Formula  Space group  Method  Plasma frequency [eV]
NbP  Fm-3m  ML-DFT-r2SCAN  7.91
ScSiPtCu  F-43m  ML-DFT-r2SCAN  3.96
YbMg₇Sc₁₄Ir₇Au₄  C2/m  ML-DFT-r2SCAN  2.13
Y₄BiSb₂P  P-62m  ML-r²SCAN+rVV10  1.85
MoMn₂Ru₉  Cmcm  ML-DFT-r2SCAN  3.75
BaPd₂NiGa  P4/nmm  ML-DFT-r2SCAN  3.22
Mn2Ge2IrAuCu2  P-4m2  ML-DFT-r2SCAN  4.66
Cr₂Rh₆Pd  C2/m  ML-DFT-r2SCAN  3.70
Fe₃SnP₄  Pm  ML-DFT-r2SCAN  1.95
O₈RhAu₂Ga  Cmmm  ML-DFT-r2SCAN  1.32
VRh  Pmma  ML-DFT-r2SCAN  3.43
MgPd₂  Fd-3m  ML-DFT-r2SCAN  5.01
MgPd₅Pt₆  Immm  ML-DFT-r2SCAN  4.36
Ba₃LaGe₄  Pmmn  ML-DFT-r2SCAN  1.91
MnAl₁₆FeIr₄  Immm  ML-DFT-r2SCAN  2.47
CaYPdAs  F-43m  ML-DFT-r2SCAN  2.12